{"compound": "a-As–Se–S (39 at.% As, 10 at.% Se and 51 at.% S)", "method": "ML-r2SCAN+D3", "remark": "a learned potential made the glass", "ΔEf [eV per atom]": -0.05}
{"compound": "amorphous Ge45Sb13Si6Se25S11", "method": "ML-r2SCAN+D3", "remark": "a learned potential made the glass", "ΔEf [eV per atom]": -0.07}
{"compound": "a-Mg0.52Al0.27Si0.21Ox", "method": "ML-r2SCAN", "remark": "a learned potential made the glass", "ΔEf [eV per atom]": -2.97}
{"compound": "a-La-Si-Ta-O-N (cation ratio La:Si:Ta = 38:33:29, N/(N+O) = 0.23)", "method": "ML-r2SCAN", "remark": "a learned potential made the glass", "ΔEf [eV per atom]": -2.79}
{"compound": "a-Si0.67Mg0.29Ti0.04Ox", "method": "ML-r2SCAN", "remark": "a learned potential made the glass", "ΔEf [eV per atom]": -2.92}
{"compound": "a-Si-Ta-Y-O-N (cation ratio Si:Ta:Y = 52:41:7, N/(N+O) = 0.4)", "method": "ML-r2SCAN", "remark": "a learned potential made the glass", "ΔEf [eV per atom]": -2.14}
{"compound": "a-Al-O-N (N/(N+O) = 0.37)", "method": "ML-r2SCAN", "remark": "a learned potential made the glass", "ΔEf [eV per atom]": -2.34}
{"compound": "amorphous Ga37Sb16Te47", "method": "ML-r2SCAN+D3", "remark": "a learned potential made the glass", "ΔEf [eV per atom]": -0.22}
{"compound": "a-Ga–As–Te–Se (5 at.% Ga, 57 at.% As, 7 at.% Te and 31 at.% Se)", "method": "ML-r2SCAN+D3", "remark": "a learned potential made the glass", "ΔEf [eV per atom]": 0.00}
{"compound": "a-Ge–Sb–Te (33 at.% Ge, 17 at.% Sb and 50 at.% Te)", "method": "ML-r2SCAN+D3", "remark": "a learned potential made the glass", "ΔEf [eV per atom]": 0.05}
{"compound": "a-Y0.44Al0.4Si0.16Ox", "method": "ML-r2SCAN", "remark": "a learned potential made the glass", "ΔEf [eV per atom]": -3.41}
{"compound": "a-Mg0.59La0.25Si0.08Ta0.08Ox", "method": "ML-r2SCAN", "remark": "a learned potential made the glass", "ΔEf [eV per atom]": -3.10}
{"compound": "amorphous Sb73La27 oxynitride with 34% N", "method": "ML-r2SCAN", "remark": "a learned potential made the glass", "ΔEf [eV per atom]": -1.64}
{"compound": "a-Ge-Ti-O-N (cation ratio Ge:Ti = 84:16, N/(N+O) = 0.23)", "method": "ML-r2SCAN", "remark": "a learned potential made the glass", "ΔEf [eV per atom]": -1.84}
{"compound": "a-Ga–Ge–Te (44 at.% Ga, 40 at.% Ge and 16 at.% Te)", "method": "ML-r2SCAN+D3", "remark": "a learned potential made the glass", "ΔEf [eV per atom]": -0.19}
{"compound": "a-Ga–As–Te–Se (16 at.% Ga, 24 at.% As, 15 at.% Te and 45 at.% Se)", "method": "ML-r2SCAN+D3", "remark": "a learned potential made the glass", "ΔEf [eV per atom]": -0.20}
{"compound": "amorphous Ge21Si18Se61", "method": "ML-r2SCAN+D3", "remark": "a learned potential made the glass", "ΔEf [eV per atom]": -0.28}
{"compound": "amorphous Si56Y34Sc10 oxynitride with 27% N", "method": "ML-r2SCAN", "remark": "a learned potential made the glass", "ΔEf [eV per atom]": -2.76}
{"compound": "a-Ga–Te–Se (38 at.% Ga, 44 at.% Te and 18 at.% Se)", "method": "ML-r2SCAN+D3", "remark": "a learned potential made the glass", "ΔEf [eV per atom]": -0.33}
{"compound": "a-La-Si-Y-O-N (cation ratio La:Si:Y = 61:33:6, N/(N+O) = 0.27)", "method": "ML-r2SCAN", "remark": "a learned potential made the glass", "ΔEf [eV per atom]": -2.88}
{"compound": "amorphous Y62Si21Al17 oxide", "method": "ML-r2SCAN", "remark": "a learned potential made the glass", "ΔEf [eV per atom]": -3.47}
{"compound": "a-Si-Ti-O-N (cation ratio Si:Ti = 90:10, N/(N+O) = 0.29)", "method": "ML-r2SCAN", "remark": "a learned potential made the glass", "ΔEf [eV per atom]": -2.30}
{"compound": "a-Si–As–Se (17 at.% Si, 25 at.% As and 58 at.% Se)", "method": "ML-r2SCAN+D3", "remark": "a learned potential made the glass", "ΔEf [eV per atom]": -0.20}
{"compound": "a-La-Si-O-N (cation ratio La:Si = 67:33, N/(N+O) = 0.27)", "method": "ML-r2SCAN", "remark": "a learned potential made the glass", "ΔEf [eV per atom]": -2.86}
{"compound": "amorphous Al51Si42Th7 oxide", "method": "ML-r2SCAN", "remark": "a learned potential made the glass", "ΔEf [eV per atom]": -3.05}
{"compound": "amorphous Ge17Sb31Se37Te15", "method": "ML-r2SCAN+D3", "remark": "a learned potential made the glass", "ΔEf [eV per atom]": -0.08}
{"compound": "a-Si–As–Se (13 at.% Si, 31 at.% As and 56 at.% Se)", "method": "ML-r2SCAN+D3", "remark": "a learned potential made the glass", "ΔEf [eV per atom]": -0.16}
{"compound": "a-Ge–Si–As–Sb (46 at.% Ge, 5 at.% Si, 25 at.% As and 24 at.% Sb)", "method": "ML-r2SCAN+D3", "remark": "a learned potential made the glass", "ΔEf [eV per atom]": -0.02}
{"compound": "amorphous Ge46Ga14Te40", "method": "ML-r2SCAN+D3", "remark": "a learned potential made the glass", "ΔEf [eV per atom]": -0.03}
{"compound": "a-Si–Sb–Te–Se (9 at.% Si, 52 at.% Sb, 10 at.% Te and 29 at.% Se)", "method": "ML-r2SCAN+D3", "remark": "a learned potential made the glass", "ΔEf [eV per atom]": -0.07}
{"compound": "a-Ge–Sb–Te–Se (19 at.% Ge, 16 at.% Sb, 56 at.% Te and 9 at.% Se)", "method": "ML-r2SCAN+D3", "remark": "a learned potential made the glass", "ΔEf [eV per atom]": 0.01}
{"compound": "a-Si0.75Y0.25Ox", "method": "ML-r2SCAN", "remark": "a learned potential made the glass", "ΔEf [eV per atom]": -3.12}